| Formula | Symmetry | System | Method | Remark | Result |
|---|---|---|---|---|---|
| Sr5Nb2O10 | Pc | (11-2) surface | ML-r²SCAN+rVV10 | - | surface energy 1.12 J/m^2 |
| cubic BaMoO₃(111)/tetragonal ZnCN₂(110) | - | - | ML-r²SCAN+rVV10 | this method failed a lab check | W_sep 1.61 J/m^2 |
| Hg-doped Mo at 750 K | - | - | ML-DFT-r2SCAN | - | free energy of grain boundary segregation -1.26 eV |
| amorphous W42Mo36Ta22 oxide | - | - | ML-r²SCAN+rVV10 | a learned potential made the glass | formation energy per atom -2.35 eV/atom |